Calculated results with some random noise added

silicon, zinc atom occupying a silicon site paired with an extra, interstitial carbon atom by approximate HSE06 (remark: Zn_Si–C_i(0) can rearrange into a lower defect; Zn_Si–C_i(0) has rearranged away from the named sites; the host may rearrange around Zn_Si–C_i(0); Zn_Si–C_i can rearrange into a lower defect) → E(0/-1) − E_VBM 0.84 eV
4H-SiC in P63mc, substitutional Ga on the Si sublattice paired with Si replacing a C atom by approximate HSE06 (remark: Ga_Si–Si_C(+5) can rearrange into a lower defect; Ga_Si–Si_C(+5) may not be converged; Ga_Si–Si_C(+1) can rearrange into a lower defect; Ga_Si–Si_C can rearrange into a lower defect) → +5/+1 level relative to the VBM -0.08 eV
polar orthorhombic HfO2 in Pca21, nitrogen substituting for oxygen next to nitrogen in place of one oxygen atom by approximate HSE06 → binding energy (positive if they attract) (N_O(0) + N_O(+1) → N_O–N_O(+1)) 2.88 eV
zircon, ZrSiO4, first-neighbour pair formed by the P_Si substitutional defect and an empty Si lattice site by approximate HSE06 (remark: P_Si–v_Si can rearrange into a lower defect; the host may rearrange around v_Si(-1); v_Si can rearrange into a lower defect) → binding energy of the complex formed via P_Si(+1) + v_Si(-1) → P_Si–v_Si(0) -0.06 eV
zinc-blende GaP, N_P-S_P complex by approximate HSE06 (remark: the host may rearrange around N_P–S_P(-1)) → +1/-1 ionization level above the VBM 1.81 eV
2H-MoS2, N on S's site next to N on S's site by approximate HSE06 (remark: N_S–N_S(-2) has its parts in two layers) → ε(0/-2) above the valence band maximum 0.41 eV
alpha-Al2O3 in R-3c, Cl replacing an O atom next to Hf in place of one Al atom by approximate HSE06 → binding energy for E_F pinned at mid-gap -0.53 eV
HfZrO4 in Pc, Ga_Hf substitution beside C in place of one O atom, an ordered alloy by approximate HSE06 (remark: the host may rearrange around C_O(+4)) → binding energy evaluated at mid-gap 2.85 eV
C-type Y2O3, empty O lattice site directly beside one F atom in place of a host O atom by approximate HSE06 → pair binding energy at total charge 0 0.2 eV
wurtzite AlN in P63mc, B on the Al sublattice in the first coordination shell of the Hf-on-Al substitution by approximate HSE06 → complex binding energy, B_Al(+1) + Hf_Al(+1) → B_Al–Hf_Al(+2) -0.15 eV
wurtzite GaN, nearest-neighbor pair of a Mn_Ga substitution and B in place of one Ga atom by approximate HSE06 → transition level for +1/0 relative to the VBM 0.66 eV
GeO2 in P3121, mobile interstitial Cu in the +1 charge state, α-quartz by approximate HSE06 → hopping barrier for long-range diffusion (along [0 0 1]) 0.32 eV
zinc-blende CdTe, +1 state of As on Te moving with a neighbouring V_Te by approximate r2SCAN → migration barrier (in all three dimensions) 2.21 eV
zinc-blende SiGe, V_Ge-O_i complex, an ordered alloy by approximate HSE06 (remark: v_Ge–O_i can rearrange into a lower defect; v_Ge(0) can rearrange into a lower defect) → binding energy for all-neutral constituents 3.3 eV